Estimated by a model fitted to DFT

monoclinic HfO2, Sc_Hf substitution paired with a Mn atom at an interstitial site
functional: ML-estimated HSE06
binding energy (positive if they attract) (Sc_Hf(-1) + Mn_i(0) → Sc_Hf–Mn_i(-1)): 0.24 eV

3C-SiC in F-43m, O at a C site next to substitutional Sn on the Si sublattice
functional: ML-estimated HSE06
binding energy (positive if they attract) (O_C(0) + Sn_Si(0) → O_C–Sn_Si(0)): 0.98 eV

rhombohedral LaAlO3, complex of Li replacing a La atom and substitutional Si on the Al sublattice
functional: ML-predicted HSE06
binding energy (positive if they attract) (Fermi level at the valence band's top): 0.04 eV

α-quartz GeO2, Zr occupying one Ge site paired with Cd substituting for Ge at nearest-neighbour distance
functional: estimated HSE06
fixed-charge binding energy for Cd_Ge(-1) + Zr_Ge(0) → Cd_Ge–Zr_Ge(-1): 0.45 eV

bulk hexagonal BN, single Si atom replacing B immediately neighbouring Ga occupying one B site
functional: ML-estimated HSE06
binding energy (positive if they attract) (Ga_B(0) + Si_B(-1) → Ga_B–Si_B(-1)): 0.86 eV

c-Si, P replacing a Si atom next to interstitial Li
functional: ML-estimated HSE06
binding energy in the neutral charge state: -0.01 eV

alpha-quartz SiO2, Sc_Si-Sn_Si pair
functional: estimated HSE06
charge-conserving binding energy for Sc_Si(-1) + Sn_Si(-1) → Sc_Si–Sn_Si(-2): -1.07 eV

C-type Y2O3, Cu on Y's site next to interstitial O
functional: ML-HSE06
energy lowering upon pairing, Cu_Y(+1) + O_i(+1) → Cu_Y–O_i(+2): 1.32 eV

wurtzite AlN in P63mc, Zr on the Al sublattice next to one In atom in place of a host Al atom
functional: estimated HSE06
Fermi-level-dependent binding energy at mid-gap: -0.03 eV

2H-WS2 in P63/mmc, Be_W-Mo_W complex
functional: ML-predicted HSE06
pair binding energy (Be_W(-1) + Mo_W(0) → Be_W–Mo_W(-1)): 0.01 eV

zinc-blende GaP, Se atom occupying a P site next to Zn in place of one Ga atom
functional: estimated HSE06
binding energy, neutral complex from neutral partners: 2.82 eV

rutile SnO2 in P42/mnm, Ag substituting for Sn directly beside one Br atom in place of a host O atom
functional: ML-HSE06
binding energy for all-neutral constituents: 3.86 eV